* monolayer BiOI on Fe(100): ML-r²SCAN+rVV10 with HSE06 band edges (remark: this method failed a lab check) n-type SBH -0.70 eV
* Hf(0001) contact to 1L-GaTe: ML-r²SCAN+rVV10 with HSE06 band edges (remark: this method failed a lab check) n-type SBH 0.73 eV
* PdBi2 contact to 1L-PbI2: ML-r²SCAN+rVV10 with HSE06 band edges (remark: this method failed a lab check) n-type SBH -0.31 eV
* monolayer WSi2N4 on VN(100): ML-r²SCAN+rVV10 with HSE06 band edges (remark: this method failed a lab check) n-type SBH 0.68 eV
* PtTe contact to 1L-WSi2N4: ML-r²SCAN+rVV10 with HSE06 band edges (remark: this method failed a lab check) n-type SBH 1.73 eV
* In(001) contact to 1L-WSSe (S side down): ML-r²SCAN+rVV10 with HSE06 band edges (remark: this method failed a lab check) n-type SBH 0.36 eV
* Ag(111) contact to 1L-ZrSe2: ML-r²SCAN+rVV10 with HSE06 band edges (remark: this method failed a lab check) n-type SBH 0.21 eV
* Tl(0001) contact to 1L-PdS2: ML-r²SCAN+rVV10 with HSE06 band edges (remark: this method failed a lab check) n-type SBH 0.43 eV
* monolayer BiOI on AuIn2(111): ML-r²SCAN+rVV10 with HSE06 band edges (remark: this method failed a lab check) n-type SBH -0.44 eV
* Ag(100) contact to 1L-PtSe2: ML-r²SCAN+rVV10 with HSE06 band edges (remark: this method failed a lab check) n-type SBH 0.75 eV
* Au(111) contact to 1L-ZrS3: ML-r²SCAN+rVV10 with HSE06 band edges (remark: this method failed a lab check) n-type SBH 0.16 eV
* Pd(110) contact to 1L-h-BN: ML-r²SCAN+rVV10 with HSE06 band edges (remark: this method failed a lab check) n-type SBH 2.69 eV
* HfSiS contact to 1L-MoS2: ML-r²SCAN+rVV10 with HSE06 band edges (remark: this method failed a lab check) n-type SBH 0.66 eV
* PtTe contact to 1L-InSe: ML-r²SCAN+rVV10 with HSE06 band edges (remark: this method failed a lab check) n-type SBH 0.69 eV
* monolayer SnSe on Rh(111): ML-r²SCAN+rVV10 with HSE06 band edges (remark: this method failed a lab check) n-type SBH 0.58 eV
* ZrN(100) contact to 1L-PdS2: ML-r²SCAN+rVV10 with HSE06 band edges (remark: this method failed a lab check) n-type SBH 0.86 eV
* monolayer BiOCl on TaC(100): ML-r²SCAN+rVV10 with HSE06 band edges (remark: this method failed a lab check) n-type SBH -0.49 eV
* Pd(100) contact to 1L-ZrNCl: ML-r²SCAN+rVV10 with HSE06 band edges (remark: this method failed a lab check) n-type SBH 0.20 eV
* PdTe2 contact to 1L-BiOCl: ML-r²SCAN+rVV10 with HSE06 band edges (remark: this method failed a lab check) n-type SBH 0.11 eV
* ZrTe2 contact to 1L-h-BN: ML-r²SCAN+rVV10 with HSE06 band edges (remark: this method failed a lab check) n-type SBH 3.85 eV
* monolayer PtTe2 on ZrSiSe: ML-r²SCAN+rVV10 with HSE06 band edges (remark: this method failed a lab check) n-type SBH 0.92 eV
* monolayer GeS on Zr(0001): ML-r²SCAN+rVV10 with HSE06 band edges (remark: this method failed a lab check) n-type SBH 1.31 eV
* AuAl2(111) contact to 1L-h-BN: ML-r²SCAN+rVV10 with HSE06 band edges (remark: this method failed a lab check) n-type SBH 2.41 eV
* As(0001) contact to 1L-phosphorene: ML-r²SCAN+rVV10 with HSE06 band edges (remark: this method failed a lab check) n-type SBH 0.61 eV